Machine-learning estimates, not calculations

1. cubic Sc2O3 in Ia-3, Zn_{Sc}-Be_{i}: estimated HSE binding energy (positive if they attract) (Zn_Sc(-1) + Be_i(+2) → Zn_Sc–Be_i(+1)) 1.36 eV
2. zinc-blende GaAs in F-43m, P_{Ga}-Si_{Ga}: ML-predicted HSE binding energy (positive if they attract) (Fermi level at the conduction band's bottom) 0.19 eV
3. monoclinic ZrO2, Hf_{Zr}-Mn_{Zr}: ML-predicted HSE binding energy (positive if they attract) (Hf_Zr(0) + Mn_Zr(0) → Hf_Zr–Mn_Zr(0)) -0.01 eV
4. zinc-blende GaP, migration of the C_{Ga}–V_{Ga} pair, q=-2: ML-predicted r²SCAN migration barrier 2.67 eV
5. ferroelectric orthorhombic HfO2, Be_{Hf}-F_{O}: ML-predicted HSE binding energy (positive if they attract) (Be_Hf(-2) + F_O(-1) → Be_Hf–F_O(-3)) 0.59 eV
6. antiferrodistortive SrTiO3, In_{Ti}-Ni_{Sr}: ML-HSE binding energy (positive if they attract) (between neutral defects) 0.25 eV
7. theta-Al2O3, P_{O}-Sr_{Al}: ML-HSE (remark: shallow levels aren't counted) transition level above valence band (-1/-2) 4 eV
8. hafnium zirconium oxide (HfZrO4) in Pc, Li_{Hf}-V_{O}, chemically ordered alloy: ML-HSE binding energy (positive if they attract) (Li_Hf(-1) + v_O(+2) → Li_Hf–v_O(+1)) 1.67 eV
9. hexagonal La2O3 in P-3m1, F on O's site next to Na on La's site: estimated HSE (remark: shallow levels aren't counted) transition level below conduction band (-1/-3) 0.1 eV
10. diamond cubic Si in Fd-3m, B on Si's site next to Pd on Si's site: ML-predicted HSE (remark: shallow levels aren't counted) transition level above valence band (+1/0) 0.31 eV
11. wurtzite GaN, S diffusing interstitially, q=-2: ML-estimated HSE migration barrier 1.36 eV
12. wurtzite ZnO in P63mc, interstitial Cl next to interstitial Co: ML-predicted HSE binding energy (positive if they attract) (Cl_i(+1) + Co_i(+2) → Cl_i–Co_i(+3)) -0.81 eV